# Learned estimates of DFT results for known or invented materials (not calculations)

Crystal, Space group, Functional, r2SCAN band gap before spin-orbit correction [eV]
monoclinic ScAg3F6, "P21/c, #14", ML-r2SCAN meta-GGA, 2.08
monoclinic ScNaBr4, "C2/c, #15", ML-r2SCAN meta-GGA, 3.28
monoclinic PaRbOCl4, "C2/m, #12", ML-r2SCAN meta-GGA, 3.07
cubic TlCs2Sb, "Fm-3m, #225", ML-r2SCAN meta-GGA, 1.12
In6SbAs2PS7, P-1, ML-r2SCAN meta-GGA, 1.10
hexagonal Mg2Sr2Sb2O, "P63/mmc, #194", ML-r2SCAN meta-GGA, 1.49
Ge10H4O4Pb, P-1, ML-r2SCAN meta-GGA, 1.26
monoclinic La3ONS2, "C2/m, #12", ML-r2SCAN meta-GGA, 2.21
trigonal CdLiSBr, "P3m1, #156", ML-r2SCAN meta-GGA, 2.56
monoclinic Sn9YRbGe4O28, "C2/c, #15", ML-r2SCAN meta-GGA, 2.80
monoclinic Ga6Ti2Li4S9O6, "Pm, #6", ML-r2SCAN meta-GGA, 1.41
Mg4Sn9PtS15, Pn-3m, ML-r2SCAN meta-GGA, 0.42